Machine-learning estimates, not calculations

According to estimated r2SCAN+rVV10, a Sn(100)/CaO2(001) junction (remark: this method failed a lab check: work of separation) has a work per unit area to separate the interface into two free surfaces of 0.5 J m-2. At the estimated r2SCAN+rVV10 level, P63/mmc Zr(10-10) on Cmc21 K2Se3(110) (remark: this method failed a lab check: work of separation) shows a work per unit area to separate the interface into two free surfaces of 2.7 J m-2. According to estimated r2SCAN+rVV10, a NiSi(111)/HoTl(100) junction has a work per unit area to separate the interface into two free surfaces of 3.5 J m-2. At the estimated r2SCAN+rVV10 level, a Sc3InN(110)/Cu(100) junction shows a work per unit area to separate the interface into two free surfaces of 2.6 J m-2. At the estimated r2SCAN+rVV10 level, the MgWO4(−111) (wolframite type)–Li(110) interface (remark: this method failed a lab check: a work of adhesion's change between two substrates) shows a reversible work per unit area to separate the interface into two free surfaces of 1.7 J m-2. At the estimated r2SCAN+rVV10 level, Pnma Ca2Si(011) on Cc Cu2GeS3(010) shows a work per unit area to separate the interface into two free surfaces of 1.7 J m-2. At the estimated r2SCAN+rVV10 level, a ZnTe(111)A/MoSe2(0001) junction shows a work per unit area to separate the interface into two free surfaces of 0.3 J m-2. According to estimated r2SCAN+rVV10, I4/mmm TaNi2(001) on P21/c TaON(100) (remark: this method failed a lab check: work of separation) has a work per unit area to separate the interface into two free surfaces of 1.8 J m-2. According to estimated r2SCAN+rVV10, a WB(001)/Pd(100) junction has a work per unit area to separate the interface into two free surfaces of 4.3 J m-2. At the estimated r2SCAN+rVV10 level, a tetragonal HfO2(100)/cubic ZnS(100) junction shows a work per unit area to separate the interface into two free surfaces of 1.2 J m-2. At the estimated r2SCAN+rVV10 level, a Ti6Ge5(010)/Ba4As2O(001) junction (remark: this method failed a lab check: work of separation) shows a work per unit area to separate the interface into two free surfaces of 1.1 J m-2. According to estimated r2SCAN+rVV10, a Ti3Se4(10-10)/Li(110) junction has a work per unit area to separate the interface into two free surfaces of 1.6 J m-2. According to estimated r2SCAN+rVV10, an Au(100)/GaGeTe(0001) junction (remark: this method failed a lab check: work of separation) has a work per unit area to separate the interface into two free surfaces of 0.7 J m-2. According to estimated r2SCAN+rVV10, a Sb2Te(0001)/ZrTe(11-20) junction has a work per unit area to separate the interface into two free surfaces of 0.9 J m-2. At the estimated r2SCAN+rVV10 level, Pm-3m K3OI(110) on Ibam Ba2ZnSb2(010) shows a work per unit area to separate the interface into two free surfaces of 0.4 J m-2. According to estimated r2SCAN+rVV10, a TaSe3(10-1)/CuBr(111)A junction (remark: this method failed a lab check: work of separation) has a work per unit area to separate the interface into two free surfaces of 0.3 J m-2. According to estimated r2SCAN+rVV10, a Cd(0001)/CaTiO3(010) junction (remark: this method failed a lab check: work of separation) has a work per unit area to separate the interface into two free surfaces of 0.6 J m-2. At the estimated r2SCAN+rVV10 level, a PtTe(0001)/Ta2N(0001) junction shows a work per unit area to separate the interface into two free surfaces of 2.4 J m-2. According to estimated r2SCAN+rVV10, a Ni3Si(111)/Ar(111) junction (remark: this method failed a lab check: work of separation) has a work per unit area to separate the interface into two free surfaces of 0.2 J m-2. At the estimated r2SCAN+rVV10 level, a CuGaS2(110)/AlSb(110) junction shows a work per unit area to separate the interface into two free surfaces of 0.6 J m-2. According to estimated r2SCAN+rVV10, P4/nmm LaOCl(001) on R-3m TlBiS2(0001) has a work per unit area to separate the interface into two free surfaces of 0.2 J m-2. According to estimated r2SCAN+rVV10, a CaSO4(100)/SrMg2N2(0001) junction has a work per unit area to separate the interface into two free surfaces of 0.7 J m-2. According to estimated r2SCAN+rVV10, a NiSb(10-10)/TiO2(101) [I41/amd] junction (remark: this method failed a lab check: work of separation) has a work per unit area to separate the interface into two free surfaces of 0.4 J m-2. According to estimated r2SCAN+rVV10, a Ni3Sn4(100)/CaO2(001) junction (remark: this method failed a lab check: work of separation) has a work per unit area to separate the interface into two free surfaces of 2.1 J m-2. According to estimated r2SCAN+rVV10, a CsICl2(10-11)/Ba2BiSbO6(11-20) junction has a work per unit area to separate the interface into two free surfaces of 0.6 J m-2. At the estimated r2SCAN+rVV10 level, a LaZn5(10-10)/Cr3C2(001) junction shows a work per unit area to separate the interface into two free surfaces of 3.2 J m-2. At the estimated r2SCAN+rVV10 level, a TiSi(210)/Al(100) junction shows a work per unit area to separate the interface into two free surfaces of 2.3 J m-2. According to estimated r2SCAN+rVV10, a BaO2(110)/Sc4C3(110) junction has a work per unit area to separate the interface into two free surfaces of 2 J m-2. According to estimated r2SCAN+rVV10, a VH2(111)/Mg4Nb2O9(0001) junction (remark: this method failed a lab check: work of separation) has a work per unit area to separate the interface into two free surfaces of 1.6 J m-2. At the estimated r2SCAN+rVV10 level, a hexagonal Co(10-11)/ZnPtF6(01-12) junction (remark: this method failed a lab check: work of separation) shows a work per unit area to separate the interface into two free surfaces of 1 J m-2. According to estimated r2SCAN+rVV10, a HfSe3(001)/ZnGa2Se4(100) junction has a work per unit area to separate the interface into two free surfaces of 0.2 J m-2. According to estimated r2SCAN+rVV10, a Pt2Te3(0001)/SrZn2P2(0001) junction (remark: this method failed a lab check: work of separation) has a work per unit area to separate the interface into two free surfaces of 0.7 J m-2.